Output of a DFT surrogate for materials that may not exist (not first-principles results):

ML-r2SCAN+rVV10 run on BeZn2P6 (Pna21), temp. 300 K finished: isotopically pure lattice thermal conductivity = 17.7 W/mK
ML-r2SCAN run on CaY2Ag2O5 (Cm), at 300 K finished: isotopically pure lattice thermal conductivity = 6.4 W/mK
ML-r2SCAN run on Ba3Zn2Ge4 (P-62m), (10-11)-oriented surface finished: work function = 2.76 eV
ML-r2SCAN+rVV10 run on melt-quenched amorphous B0.74Ge0.26O1.38N0.17 (remark: a learned potential made the glass) finished: Young's modulus (Y) = 39.9 GPa
ML-r2SCAN run on bcc Cr, dilute limit of Al doping finished: enthalpy of solution from the pure element = -0.40 eV
ML-r2SCAN+rVV10 run on amorphous C57Si29N14 at 2.909 g/cm³ (remark: a learned potential made the glass) finished: Young's modulus (Y) = 297 GPa
ML-r2SCAN run on Fe13In2 (C2/m), (100)-oriented surface finished: work function = 4.08 eV
ML-r2SCAN run on Al2MgSnO6 (R-3) finished: enthalpy of formation = -2.75 eV/atom
ML-r2SCAN+rVV10 run on Tl3B3S10 (P-1), (110) surface finished: surface energy per unit area = 0.22 J/m^2
ML-r2SCAN run on a-Fe68B26P6 (remark: a learned potential made the glass; the modulus is about 15% above a fully relaxed glass's) finished: Young's modulus (Y) = 191 GPa
ML-r2SCAN+U+rVV10 run on Zn3Sb2O4I4 (Cmce) finished: hole mass = 1.81 m_e
ML-PBEsol run on Th2CuPt3 (P6/mmm), neutral Vac_Cu center, at the Cu-rich extreme finished: E_form = 0.82 eV
ML-r2SCAN+rVV10 run on bilayer of AlGeTe3 (remark: this method failed a lab check) finished: energy per unit area required to separate the layers = 0.249 J/m^2
ML-r2SCAN+rVV10 run on melt-quenched amorphous Se36Si34Zr30 (remark: a learned potential made the glass) finished: mass density ρm = 4.75 g/cm3
ML-r2SCAN run on Ta5CNi4 (P-6m2) finished: bulk modulus B0 = 234 GPa
ML-r2SCAN run on crystalline Ru3Ta on amorphous SiO2 (remark: a learned potential made the glass) finished: work per unit area to separate the interface without relaxation = 1.52 J/m^2
ML-r2SCAN+rVV10 run on melt-quenched amorphous Ta2O5-La2O3-Al2O3 (molar ratio 55:39:6) (remark: a learned potential made the glass) finished: mass density ρm = 7.16 g/cm3
ML-r2SCAN+U run on LiNi2GaO4 (Cmmm) finished: estimated energy gap = 3.42 eV
ML-r2SCAN run on HfZrIn2Sb2O12 (Pnc2) (remark: without LO-TO splitting) finished: ω_max(Γ) = 784 cm⁻¹
ML-r2SCAN with HSE06 band edges run on Zr2Rh on InGaAs2(001) (remark: this method failed a lab check) finished: n-type Schottky barrier height = -0.19 eV
ML-r2SCAN run on Mg24HgZn7O32 (Pm-3m) finished: enthalpy of formation = -2.55 eV/atom
ML-HSE06 run on Sr2AgInP2H2 (Pmna) finished: electronic contribution to the dielectric constant = 7.57
ML-r2SCAN+rVV10 with HSE06 band edges run on CsRbDy2Te4 (P3m1), Rb vacancy (remark: further charges may be stable; 4f levels left out) finished: (1−/0) level relative to the valence band maximum = 0.07 eV
ML-HSE06+SOC run on InAs0.5625P0.4375/In0.3125Al0.375Ga0.3125As0.8125P0.1875 on InP(001) (remark: this method failed a lab check) finished: valence band lineup (InAs0.5625P0.4375 measured from In0.3125Al0.375Ga0.3125As0.8125P0.1875) = 0.07 eV